Machine-learning estimates, not calculations

hafnium(IV) silicate [I41/amd, #141], Be_i–Ti_Hf pair by estimated HSE06 hybrid DFT (remark: shallow levels aren't counted) → transition level ε(2+/+) measured down from the CBM 4.67 eV
bixbyite diindium trioxide [Ia-3, #206], Ta_In–Li_In pair by estimated HSE06 hybrid DFT (remark: shallow levels aren't counted) → transition level ε(2+/+) measured down from the CBM 2.3 eV